{"compound": "Ga₂Fe₂Sn₂Pd₁₃Ru₄", "space_group": "#51", "method": "ML-r2SCAN meta-GGA", "root-mean-square Fermi velocity [×10⁵ m/s]": 3.1}